# Estimates from a network trained on simulations

We ran ML-r2SCAN on CaY6Sc2Cu4Ge3S20 (space group Cmc2_1, #36) and found that its Debye sound velocity vD is 3.23 km s⁻¹. We ran ML-r2SCAN+rVV10 on FeSeF7 (space group R3m, #160) and found that its minimum lattice thermal conductivity κ_min is 0.740 W/mK.